Machine-learning estimates, not calculations

wurtzite ZnO in P63mc, As on O's site next to interstitial C; ML-HSE; association energy for Fermi level at the conduction band minimum (energy released on pairing): 0.49 eV
4H-SiC, vacancy on the Si sublattice next to interstitial Co; ML-predicted HSE; association energy for (V_Si–Co_i)⁻ from V_Si²⁻ + Co_i⁺ (energy released on pairing): 4.02 eV
rock-salt MgO, substitutional Br on the O site next to a vacancy on the Mg sublattice; ML-HSE; association energy for (Br_O–V_Mg)⁰ from Br_O⁺ + V_Mg⁻ (energy released on pairing): 2.75 eV
h-BN, substitutional Cl on the N site next to substitutional Mg on the B site; ML-estimated HSE; association energy for neutral defects (energy released on pairing): 4.58 eV
α-Al2O3, substitutional Cl on the O site next to interstitial Ni; ML-predicted HSE; association energy for (Cl_O–Ni_i)⁺ from Cl_O⁺ + Ni_i⁰ (energy released on pairing): 0.37 eV
cubic C in Fd-3m, #227, Pd–vacancy pair; estimated HSE; association energy for Fermi level at the conduction band minimum (energy released on pairing): 6.88 eV
diamond cubic Si in Fd-3m, #227, interstitial C next to interstitial Li; ML-HSE; association energy for neutral defects (energy released on pairing): 1.34 eV
zinc-blende GaAs in F-43m, #216, substitutional F on the As site next to substitutional Hf on the Ga site; ML-predicted HSE; association energy for (F_As–Hf_Ga)⁻ from F_As²⁻ + Hf_Ga⁺ (energy released on pairing): 1.59 eV
HfZrO4 in Pc, Al on Zr's site next to Li on Hf's site, an ordered alloy; estimated HSE; association energy for (Al_Zr–Li_Hf)⁻ from Al_Zr⁻ + Li_Hf⁰ (energy released on pairing): 0.98 eV
cubic GaSb, substitutional C on the Ga site next to interstitial N; estimated HSE; association energy for Fermi level at the valence band maximum (energy released on pairing): 0.84 eV
wurtzite AlN in P63mc, As on N's site next to interstitial Na; ML-HSE; association energy for (As_N–Na_i)⁴⁺ from As_N³⁺ + Na_i⁺ (energy released on pairing): -0.92 eV
zinc-blende InP in F-43m, Zn on In's site next to Zr on In's site; ML-HSE; association energy for (Zn_In–Zr_In)⁰ from Zn_In⁻ + Zr_In⁺ (energy released on pairing): 0.29 eV
ferroelectric orthorhombic HfO2, substitutional La on the Hf site next to substitutional Se on the O site; ML-HSE; association energy for (La_Hf–Se_O)³⁺ from La_Hf⁻ + Se_O⁴⁺ (energy released on pairing): 1.23 eV
monoclinic ZrO2 in P21/c, Mn on Zr's site next to interstitial H; ML-estimated HSE; association energy for neutral defects (energy released on pairing): 3.64 eV
anatase TiO2 in I41/amd, As on O's site next to W on Ti's site; ML-estimated HSE; association energy for (As_O–W_Ti)⁺ from As_O⁻ + W_Ti²⁺ (energy released on pairing): 0.71 eV
alpha-quartz SiO2, substitutional Na on the Si site next to interstitial F; surrogate HSE; association energy for (Na_Si–F_i)²⁺ from Na_Si⁺ + F_i⁺ (energy released on pairing): 1.81 eV